Rough figures, taken from calculations and perturbed at random

Q: What does approximate DFT-HSE06 give for a pair made of gallium incorporated on the aluminum sublattice and an oxygen monovacancy (GaAl–VO) in alpha-aluminum oxide?
A: The association energy (Ga_Al⁰ + V_O⁰ ⇌ (Ga_Al–V_O)⁰, energy released on pairing) is 1.42 eV.

Task: estimate the approximate DFT-HSE06 result for a pair made of carbon incorporated on the nitrogen sublattice and hafnium incorporated on the aluminum sublattice (CN–HfAl) in wurtzite aluminum nitride [P6₃mc].
Answer: association energy (C_N⁺¹ + Hf_Al⁺¹ + h⁺ ⇌ (C_N–Hf_Al)⁺³, energy released on pairing) -0.63 eV

Task: estimate the approximate DFT-HSE06 result for a pair made of lutetium incorporated on the hafnium sublattice and interstitial copper (Lu_Hf–Cuᵢ) in monoclinic hafnia [P2₁/c].
Answer: association energy (neutral pair from neutral constituents, energy released on pairing) 5.21 eV

Q: What does approximate DFT-HSE06 give for a pair made of arsenic incorporated on the silicon sublattice and fluorine incorporated on the carbon sublattice (AsSi–FC) in 4H-silicon carbide?
A: The association energy (As_Si⁺¹ + F_C⁺¹ ⇌ (As_Si–F_C)⁺², energy released on pairing) is 0.78 eV.

Task: estimate the approximate DFT-HSE06 result for vacancy-mediated boron diffusion on the silicon sublattice in diamond-cubic silicon (-1 charge state, unpaired electrons: 2).
Answer: 3D migration energy barrier Em 1.92 eV

Task: estimate the approximate DFT-HSE06 result for a pair made of beryllium incorporated on the gallium sublattice and iron incorporated on the gallium sublattice (BeGa–FeGa) in monoclinic gallium(III) oxide.
Answer: donor level (+1/0) above Ev 0.73 eV

Q: What does approximate DFT-HSE06 give for gold hopping between interstitial positions in wurtzite gallium(III) nitride (+1 charge state)?
A: The Em in the (0 0 1) plane is 0.65 eV.

Task: estimate the approximate DFT-HSE06 result for a pair made of a boron-on-nitrogen antisite defect and interstitial hydrogen (B_N–Hᵢ) in h-boron nitride [P6₃/mmc].
Answer: association energy (neutral pair from neutral constituents, energy released on pairing) 3.41 eV

Task: estimate the approximate DFT-r2SCAN result for In migration by the vacancy mechanism in La2O3 [P-3m1] (hexagonal, on La's site, paired with a vacancy of La, charge -3).
Answer: Em in the (0 0 1) plane 2 eV